ML estimates for real and hypothetical materials (not first-principles results)

formula & space group & method & modulus of elasticity in tension [GPa] \\
\hline
Sb2InGaAlSn & P-4m2 & ML-r2SCAN & 49 \\